Estimated by a model fitted to DFT

[ML-estimated HSE06] monoclinic HfO2, interstitial Na atom paired with a vacant O site at nearest-neighbour distance: binding energy in the neutral charge state = 1.35 eV
[surrogate HSE06] bixbyite In2O3 (space group Ia-3), Ag substituting for In paired with Zn in place of one In atom: association energy for Ag_In(0) + Zn_In(-1) → Ag_In–Zn_In(-1) = 0.54 eV
[ML-HSE06] crystalline InGaZnO4, with Ga and Zn ordered in rows, Fe_In-Sb_In pair: neutral-state association energy = 1.15 eV
[estimated HSE06] silicon-I, pair made of vanadium at an interstitial site and a substitutional arsenic dopant: association energy (positive = bound) for E_F at midgap = -0.24 eV